# Output of a DFT surrogate for materials that may not exist (not calculations)

Calculations on LaZnSn [P6$_3$/mmc, no. 194] with ML-DFT (r2SCAN) yield an ω$_p$ of 1.59 eV.
Calculations on amorphous Zr-Al-Si-O (cation ratio Zr:Al:Si = 74:15:11) with ML-r2SCAN+rVV10 (remark: a learned potential made the glass) yield a dens. of 4.89 g/cm^3.
Calculations on MnGa$_4$Ni$_6$TeO$_{16}$ [P-1, no. 2] with ML-r2SCAN+U yield a shear modulus μ of 77 GPa.
With an ML model of a dielectric-dependent hybrid+SOC, we obtain for PbTiO$_3$/SrZrO$_3$, strained to SrTiO$_3$ (001) (remark: this method failed a lab check) an E$_v$(PbTiO$_3$) - E$_v$(SrZrO$_3$) of 1.55 eV.
With ML-r2SCAN+U, we obtain for the (011) facet of CaBeO$_2$(O$_2$) [P-1, no. 2] an ionisation energy of 5.50 eV.
Calculations on H27C30SNO7 [I-4m2] with ML-r2SCAN, quasi-harmonic to first order yield an average linear CTE at 300 K (r2SCAN) of 21.4 ×10⁻⁶ K⁻¹.
Calculations on TiSi$_2$ on top of diamond (110) with ML-r2SCAN with HSE06 band edges (remark: this method failed a lab check) yield a Schottky barrier height for electrons of 4.25 eV.
With ML-DFT (r2SCAN), we obtain for calcium titanate [R-3, no. 148] an electronic part of the relative permittivity at the r²SCAN level of 4.32.
Calculations on Mn$_{10}$Cr$_5$B$_{18}$ [P3m1, no. 156] with ML-DFT (r2SCAN) (remark: without LO-TO splitting) yield a highest Γ-point phonon frequency of 878 cm⁻¹.
Calculations on cubic SrSe (100) with a cubic TiC (100) overlayer with ML-r2SCAN+rVV10 with HSE06 band edges (remark: this method failed a lab check) yield a Schottky barrier height for electrons of 1.90 eV.
Calculations on Mg15CdC8 [F-43m] with ML-DFT (r2SCAN) yield a static ε$_r$ of 24.2.
With ML-DFT (r2SCAN), we obtain for amorphous Fe82Hf18 (remark: a learned potential made the glass; the modulus is about 15% above a fully relaxed glass's) a Young's modulus (Y) of 133 GPa.